Values estimated by a neural network for real and hypothetical materials (not first-principles results).

TaFeRhGa(100) surface [No. 216] | an ML model of the study of adsorption in HSE06+D4 (starting from r2SCAN's structures) | adsorption energy ΔE_H calculated with HSE06+D4: -0.9 eV
Zn₄Al₅(110) surface [No. 139] | ML-GGA-PBEsol | γ_surf: 0.9 J m-2
non-crystalline La₀.₆₁Sr₀.₂₆Si₀.₁₃O₁.₄₃₅ | ML-r²SCAN (remark: a learned potential made the glass) | predicted band gap including tail states: 3.7 eV
KLaCl4 [P4/nbm], (111) surface | ML-r²SCAN | γ_surf: 0.2 J m-2